Approximate values: calculated results with some random noise added.

For NbCr2 on O-terminated diamond(001) (remark: this method failed its lab check), approximate r2SCAN with HSE06 band edges gives the electron injection barrier as 3.11 eV.
The value we adopt for the approximate r2SCAN with HSE06 band edges electron injection barrier of the PtAl2/AlGaAs2(110) interface (remark: this method failed its lab check) is about 0.67 eV.
The short answer is that the approximate r2SCAN+rVV10 with HSE06 band edges electron injection barrier for ML SnS2 contacted by Cr(100) (remark: the sheet didn't stay whole; this method failed a lab check: a barrier's change between two contacts, against spectra) is 0.92 eV.
Property: electron injection barrier; system: the HfSi2/Si(001) interface, with segregated Bi (remark: this method failed its lab check); approximate r2SCAN with HSE06 band edges value: 0.1 eV.
Here the electron injection barrier for the W5Si3/N-terminated diamond(110) interface (remark: this method failed its lab check) is given by approximate r2SCAN with HSE06 band edges as about 2.54 eV.
This section concerns the V5Si3/diamond(111) interface (remark: this method failed its lab check), whose electron injection barrier in approximate r2SCAN with HSE06 band edges is about 3.63 eV.
The short answer is that the approximate r2SCAN with HSE06 band edges electron injection barrier for NbB on AlAs(110) (remark: this method failed its lab check) is 0.3 eV.
For the electron injection barrier of the LaPd3/AlN(10-10) interface (remark: this method failed its lab check), approximate r2SCAN with HSE06 band edges yields about 2.6 eV.
